Estimated by a model fitted to DFT

formula & symmetry & system & functional & remark & result \\
\hline
wurtzite ZnO & - & C on Zn's site next to Y on Zn's site & ML-estimated HSE06 & shallow levels aren't counted & transition level above valence band (+1/0) 2.46 eV \\
InGaZnO4 & P2/m & vacancy left by a missing Ga atom adjacent to the Sc-on-In substitution, an ordered alloy & ML-predicted HSE06 & shallow levels aren't counted & ε(0/-2) referenced to the valence band edge 1.64 eV \\
4H-SiC & - & Li_C with a neighbouring V_C in charge state -1 & estimated r2SCAN & - & activation energy for migration 4.6 eV \\
cuprite (Cu2O) & - & complex of an empty O lattice site and one Si atom in place of a host Cu atom at nearest-neighbour separation & ML-HSE06 & shallow levels aren't counted & transition level above valence band (+1/0) 1.34 eV \\
bulk 2H-MoS2 & - & Hf on Mo's site next to a vacancy of Mo & surrogate HSE06 & - & Fermi-level-dependent binding energy at the valence band's top 1.09 eV \\
cubic GaSb & - & P_Ga-Cr_i pair & ML-HSE06 & shallow levels aren't counted & +2/+1 thermodynamic level (from VBM) 0.17 eV \\
anatase (TiO2) & - & C_i-Li_i pair & ML-predicted HSE06 & - & energy released by the reaction C_i(-1) + Li_i(+1) → C_i–Li_i(0) 0.35 eV \\
β-Si3N4 & - & substitutional Te on the N site directly beside Y occupying one Si site & ML-estimated HSE06 & - & binding energy of the +2 complex 2.14 eV \\
bixbyite Sc2O3 & - & substitutional Ag on the Sc sublattice next to W at a Sc site & ML-estimated HSE06 & shallow levels aren't counted & position of the -2/-3 level above the VBM 5.57 eV \\
θ-Al2O3 & C2/m & Fe_Al-N_O complex & ML-predicted HSE06 & - & equilibrium binding energy at the valence band's top -0.44 eV \\
HfO2 & Pca21 & +1 state of Ti interstitial, polar orthorhombic & ML-HSE06 & - & rate-limiting migration barrier 2.81 eV \\
zinc-blende GaP & - & Cd_Ga-In_Ga complex & estimated HSE06 & - & energy released by the reaction Cd_Ga(-1) + In_Ga(0) → Cd_Ga–In_Ga(-1) -0.01 eV \\
wurtzite GaN & - & complex of a single Si atom replacing Ga and the N monovacancy at nearest-neighbour separation & ML-estimated HSE06 & shallow levels aren't counted & transition level above valence band (+4/+2) 0.1 eV \\
diamond-cubic Ge & Fd-3m & Bi replacing a Ge atom next to a Li_i interstitial & surrogate HSE06 & - & fixed-charge binding energy for Bi_Ge(+1) + Li_i(+1) → Bi_Ge–Li_i(+2) -0.28 eV \\
bulk 2H-WS2 & - & first-neighbour pair formed by Re on the W sublattice and Sc on the W sublattice & surrogate HSE06 & - & binding energy for E_F pinned at mid-gap 1.04 eV \\
tetragonal SrTiO3 & I4/mcm & 1NN complex of Ga substituting for Ti with one Na atom in place of a host Sr atom & ML-estimated HSE06 & - & complex binding energy, Ga_Ti(-1) + Na_Sr(-1) → Ga_Ti–Na_Sr(-2) -0.16 eV \\
rock-salt MgO & - & complex of Cu in place of one Mg atom and a H_i interstitial & estimated HSE06 & shallow levels aren't counted & E(+1/0) − E_VBM 2.69 eV \\
Si-I & - & interstitial Co next to interstitial Cu & ML-predicted HSE06 & shallow levels aren't counted & E_C − ε(+2/+1) 0.59 eV \\
rutile SnO2 & - & F_O-Zr_Sn complex & ML-HSE06 & - & fixed-charge binding energy for F_O(+1) + Zr_Sn(0) → F_O–Zr_Sn(+1) 0.18 eV \\
monoclinic ZrO2 & - & C_O substitution next to a missing zirconium atom & ML-predicted HSE06 & shallow levels aren't counted & E(+2/0) − E_VBM 2.76 eV \\
HfZrO4 & Pc & 1NN complex of substitutional Y on the Hf site with interstitial Na, an ordered alloy & ML-estimated HSE06 & shallow levels aren't counted & E_C − ε(0/-2) 0.19 eV \\
In2O3 & Ia-3 & Sb(i) with charge +1, bixbyite & ML-r2SCAN & - & migration energy 1.11 eV \\
2H-WSe2 & P63/mmc & Be on W's site next to Ta on W's site & ML-estimated HSE06 & shallow levels aren't counted & transition level above valence band (-1/-2) 0.86 eV \\
cubic BN & - & complex of La on the B site and Re at a B site & ML-estimated HSE06 & shallow levels aren't counted & transition level above valence band (0/-1) 4.96 eV \\
cubic Y2O3 & Ia-3 & nearest-neighbour pair of the Zn-on-Y substitution and a vacant Y site & surrogate HSE06 & - & pair binding energy (Zn_Y(-1) + v_Y(-3) → Zn_Y–v_Y(-4)) -0.44 eV \\
zircon, ZrSiO4 & - & vacant Zr site and a vacancy on the Zr sublattice side by side & ML-predicted HSE06 & shallow levels aren't counted & ε(-6/-8) − E_V 2.85 eV \\
zinc-blende InP & F-43m & Li interstitial paired with Ca occupying one In site at nearest-neighbour distance & ML-predicted HSE06 & - & binding energy (positive if they attract) (between neutral defects) 1.77 eV \\
hafnon, HfSiO4 & - & Ag_Si-La_Si pair & ML-HSE06 & shallow levels aren't counted & transition level above valence band (-3/-4) 3.31 eV \\
ZnSe & F-43m & Au_int with charge +1, zinc-blende & estimated r2SCAN & - & rate-limiting migration barrier 0.45 eV \\
zinc-blende AlAs & F-43m & Nb replacing an Al atom paired with a H interstitial & estimated HSE06 & shallow levels aren't counted & 0/-1 thermodynamic level (from VBM) 1.62 eV \\
wurtzite AlN & - & substitutional Li on the Al sublattice paired with an extra, interstitial Li atom & ML-HSE06 & shallow levels aren't counted & 0/-1 charge-state transition energy above the VBM 1.18 eV \\
Si2N2O & Cmc21 & empty O lattice site paired with a single S atom replacing N at nearest-neighbour distance & estimated HSE06 & - & binding energy (positive if they attract) (S_N(+1) + v_O(+2) → S_N–v_O(+3)) -1.18 eV \\